Approximate values from a learned model for possibly hypothetical materials:

With ML-r²SCAN, we obtain for Y2RhIrSi4 (Amm2) an absorptive part ε_2 of the complex permittivity for 633 nm light of 12.9.